ML estimates for possibly hypothetical materials (not first-principles results)

CuGaSe2 (110) with a HfS2 (0001) overlayer by ML-r2SCAN+rVV10 with HSE06 band edges -> ΔE_v (HfS2 relative to CuGaSe2) -1.11 eV
ZnO/AlxGa1−xN (x = 0.375) heterojunction, coherently strained to (0001)-oriented Cd0.25Zn0.75O by ML-HSE06+SOC (remark: this method failed a lab check) -> ΔE_v (ZnO relative to Al0.375Ga0.625N) 0.13 eV
CsHf4O7N (C2/c) by ML-r²SCAN -> bulk elastic modulus 64 GPa
BaAu2SnSe4 (I222) by ML-r2SCAN and r2SCAN+rVV10 -> static dielectric constant κ 13.1
K3CdCaY3Mn4O16 (P21/m, #11) by ML-r²SCAN -> estimated band gap 0.92 eV
tetragonal YSi2 (101) on trigonal GeO2 (10-10) by ML-r2SCAN+rVV10 with HSE06 band edges (remark: this method failed a lab check) -> n-type Schottky barrier 0.94 eV
I41md NbAs(101) on R-3m CuInO2(01-12) by ML-r2SCAN+rVV10 (remark: this method failed a lab check) -> work of interfacial separation 1.75 J m-2
Cu8Zn3Si (P1, #1) by ML-r²SCAN -> estimated band gap 0.00 eV
amorphous In76Si14Ga10 oxide by ML-r²SCAN (remark: a learned potential made the glass) -> static relative permittivity ε_r 14.0
Rb2Cu(RuO3)2 (C2/m, #12) by ML-r²SCAN -> estimated band gap 0.30 eV
Ge4Se9 (Pca21, #29), substitutional Cl on the Se site (ClSe) by ML-r2SCAN+rVV10 with HSE06 band edges (remark: further charges may be stable) -> (+/0) charge transition level above the VBM 1.19 eV
InP/In0.75Al0.25As0.75Sb0.25 on GaAs(001) by ML-HSE06+SOC (remark: this method failed a lab check) -> ΔE_c (In0.75Al0.25As0.75Sb0.25 relative to InP) -0.06 eV
(110)-oriented VS2I2 surface (C2/m, #12) by ML-r2SCAN+rVV10 -> surface energy γ 0.20 J m-2
bcc molybdenum, single zinc impurity atom by ML-r²SCAN -> enthalpy of solution from the pure element 0.47 eV
In0.375Ga0.625As0.8125Sb0.1875/In0.25Ga0.75As0.125P0.875 heterojunction, coherently strained to (001)-oriented InP by ML-HSE06+SOC (remark: this method failed a lab check) -> ΔE_v (In0.375Ga0.625As0.8125Sb0.1875 relative to In0.25Ga0.75As0.125P0.875) 0.31 eV
β-AlxIn1−xGaO3 (x = 0.75)/β-Al0.25In0.5Ga1.25O3 heterojunction, coherently strained to (−201)-oriented β-Ga2O3 by an ML model of a dielectric-dependent hybrid+SOC (remark: this method failed a lab check) -> ΔE_v (β-Al0.75In0.25GaO3 relative to β-Al0.25In0.5Ga1.25O3) -0.34 eV